# A fitted model's guesses for known or invented materials (not simulated directly)

## crystalline PtW in contact with a-HfO2, with 4.5 O/nm² at the interface
ML-r2SCAN results
remark: a learned potential made the glass
work of separation with slabs frozen at the interface geometry: 2.92 J m⁻²

## Cu2Be13Te14 [R3m, #160]
ML-r2SCAN+rVV10 results
predicted bandgap: 0.84 eV

## AuSn on Ge(111)
ML-r2SCAN results
interface energy: 0.54 J m⁻²

## Cu2VSe4 [P-42m, #111]
ML-HSE06 results
predicted bandgap: 0.00 eV

## MgF2(100)/Er2O2Se(01-11) junction
ML-r2SCAN+rVV10 results
remark: this method failed a lab check
work of interfacial separation: 0.78 J m⁻²

## Sb4O7 [P42/mnm]
ML-r2SCANh results
remark: without LO-TO splitting
highest-frequency Γ mode without LO–TO splitting: 791 cm-1

## FeAlGe [Cm, #8]
ML-r2SCAN results
formation energy: -0.05 eV/atom

## amorphous Si73Sr19La8 oxynitride with 28% N
ML-HSE06 results
remark: a learned potential made the glass
predicted E_gap (incl. tail states): 4.45 eV

## defect chalcopyrite ZnIn2Se4, (100) slab, from the bulk band edges
ML-r2SCAN results
ionization energy: 6.62 eV

## Li2PdO2 [C2/c, #15]
ML-HSE06 results
predicted bandgap: 3.13 eV

## Ni7(PO4)6 [P-1, #2]
ML-r2SCAN+U results
predicted bandgap: 0.10 eV

## Cu alloyed with F (T = 400 K)
ML-r2SCAN results
grain boundary segregation free energy: -1.01 eV